- NaBiO2 [Pbcm], (210) surface: ML-DFT (r2SCAN) surface energy 0.31 J/m²
- Li$_{2}$HgTiTe$_{4}$ (lithium mercury titanium telluride) [Pmn2$_{1}$, no. 31], (110) surface: ML-r2SCAN+rVV10 surface energy 0.27 J/m²
- Zr$_{7}$B$_{3}$ (zirconium boride) [P6$_{3}$mc, no. 186], (11-28) surface: ML-DFT (r2SCAN) surface energy 2.00 J/m²
- CsLa$_{5}$Ge$_{2}$Te$_{4}$ (01-11) surface [P-3m1, no. 164]: ML-r2SCAN+rVV10 surface energy 0.58 J/m²
- RhTaB$_{4}$ (rhodium tantalum boride) [P6/mmm, no. 191], (21-30) surface: ML-DFT (r2SCAN) surface energy 2.00 J/m²
- Ag$_{3}$TaTe$_{4}$ (silver tantalum telluride) [P-43m, no. 215], (110) surface: ML-r2SCAN+rVV10 surface energy 0.50 J/m²
- Nb$_{10}$V$_{14}$AlSn$_{7}$H$_{2}$ (011) surface [Pmmm, no. 47]: ML-DFT (r2SCAN) surface energy 1.93 J/m²
- ordered Mg$_{0.375}$Zn$_{0.25}$Cd$_{0.375}$S (102) surface [I-4, no. 82]: ML-r2SCAN+rVV10 surface energy 0.68 J/m²
- Sr-Cu-Ga compound SrCu$_{2}$Ga [R-3m, no. 166], (11-23) surface: ML-r2SCAN+rVV10 surface energy 1.10 J/m²
- Sn-Ga-Co compound SnGa$_{7}$Co$_{16}$ [P2/m, no. 10], (001) surface: ML-DFT (r2SCAN) surface energy 1.38 J/m²
- Ta6AlBi [F4132], (211) surface: ML-DFT (r2SCAN) surface energy 1.95 J/m²
- GeO2 [Im-3m], (100) surface: ML-DFT (r2SCAN) surface energy 0.64 J/m²
- MnSn [P213], (201) surface: ML-DFT (r2SCAN) surface energy 0.73 J/m²
- Ta3Cr3Pb2S14 [Fdd2], (010) surface: ML-r2SCAN+rVV10 surface energy 0.46 J/m²
- Hf2Ni2SiC3 [P63/mmc], (10-12) surface: ML-DFT (r2SCAN) surface energy 2.08 J/m²
- Cu2HgS2SnTe2 [#42], (010) face: ML-r2SCAN+rVV10 surface energy 0.44 J/m²
- AcBTiO$_{5}$ (11-2) surface [C2/c, no. 15]: ML-DFT (r2SCAN) surface energy 0.79 J/m²
- NaPt$_{5}$O$_{4}$ (sodium platinum oxide) [P6$_{3}$mc, no. 186], (10-16) surface: ML-r2SCAN+rVV10 surface energy 1.39 J/m²
- Na$_{2}$HgOF$_{2}$ (001) surface [Immm, no. 71]: ML-DFT (r2SCAN) surface energy 0.30 J/m²
- ordered MgSn$_{0.5}$Si$_{0.5}$Sb$_{0.0625}$P$_{1.9375}$ (201) surface [P1, no. 1]: ML-DFT (r2SCAN) surface energy 0.83 J/m²
- Cu$_{4}$CdGe$_{3}$ (copper cadmium germanide) [P3m1, no. 156], (10-12) surface: ML-DFT-PBEsol surface energy 0.81 J/m²
- La$_{6}$Ir$_{2}$O (lanthanum iridium oxide) [P2$_{1}$/c, no. 14], (001) surface: ML-DFT (r2SCAN) surface energy 0.77 J/m²
- Sc$_{3}$CSb (100) surface [P4/mbm, no. 127]: ML-r2SCAN+rVV10 surface energy 1.40 J/m²
- Hf4Sc2Co3Ru3 [P4/mmm], (102) surface: ML-DFT (r2SCAN) surface energy 2.48 J/m²
- BaMg$_{2}$S$_{3}$ (barium magnesium sulfide) [C2/m, no. 12], (100) surface: ML-DFT (r2SCAN) surface energy 0.37 J/m²
- LaCuSnTe (lanthanum copper tin telluride) [P4/nmm, no. 129], (001) surface: ML-DFT-PBEsol surface energy 0.53 J/m²
- ordered AgIn$_{0.5}$Al$_{0.5}$O$_{2}$ (0001) surface [P-3m1, no. 164]: ML-DFT (LDA) surface energy 1.23 J/m²
- Ce3PuN6 [P-1], (13-3) surface: ML-DFT (r2SCAN) surface energy 0.98 J/m²
- Zr-Ni-Ag-Pt compound ZrNi$_{5}$Ag$_{3}$Pt$_{3}$ [P2/c, no. 13], (111) surface: ML-DFT (r2SCAN) surface energy 1.67 J/m²
- Sc$_{3}$Sb$_{4}$ (scandium antimonide) [P4/nmm, no. 129], (111) surface: ML-DFT (r2SCAN) surface energy 0.62 J/m²
- Cs$_{2}$Sb$_{2}$(SeO$_{4}$)$_{3}$ (100) surface [P2$_{1}$3, no. 198]: ML-DFT (r2SCAN) surface energy 0.42 J/m²
- MgAl$_{2}$Se$_{4}$ (magnesium aluminum selenide) [Pnnm, no. 58], (010) surface: ML-r2SCAN+rVV10 surface energy 0.35 J/m²